Within ML-r2SCAN meta-GGA, TlPO3 (space group P-421c, No. 114) is found to have an electronic dielectric permittivity ε_el (r2SCAN meta-GGA) of 3.20.

Within ML-r2SCAN meta-GGA, amorphous SiO2/HfO2 with an oxide layer of 75% Li and 25% Sm (remark: a learned potential made the glass; this method failed a lab check; the HfO2 is largely crystalline) is found to have a threshold voltage shift ΔV_th of -0.779 V.

Within ML-r2SCAN+rVV10, LaH(OH) (space group P3m1, No. 156) is found to have a G-modulus of 32.2 GPa.

InSb/AlAs0.625Sb0.375 on In0.5Al0.5As(001) was studied in ML-HSE06 with spin–orbit coupling (remark: this method failed a lab check), where its conduction band offset E_c(AlAs0.625Sb0.375) − E_c(InSb) equals 0.44 eV.